A fitted model's guesses for real and hypothetical materials.

[ML-r2SCAN meta-GGA] Sr4CoTi3O12 in R-3m, rhombohedral: estimated band gap = 0.38 eV
[ML-r2SCAN meta-GGA] PmMg2Zn2IrAu16 in Cmcm: bulk modulus = 132 GPa
[ML-HSE06 + spin-orbit coupling] GaAs0.5625Sb0.4375/GaSb, strained to GaAs (110) (remark: this method failed a lab check): valence band discontinuity ΔEv (positive if higher in the first layer) = -0.56 eV
[ML-r2SCAN+rVV10] CaH7C2Cl4F in Pnnm, orthorhombic: effective mass of electrons = 1.03 m₀
[ML-r2SCAN meta-GGA] RbHg8 in I4/mmm, tetragonal, (301) surface plane: vacuum work function = 3.42 eV
[an ML model of the study of a defect (r2SCAN+rVV10, against HSE06's band edges)] AlSCl7 in Pc, Si on Al's site (remark: further charges may be stable): energy of formation of the defect with the Fermi energy at the gap centre, in the growth limit that favours it = 1.01 eV
[ML-r2SCAN+rVV10] amorphous Zr0.59Ti0.32Y0.09O1.96 (remark: a learned potential made the glass): density (d) = 5.04 g/cm³
[ML-r2SCAN+rVV10] La2AsP in R-3m: bulk modulus = 74 GPa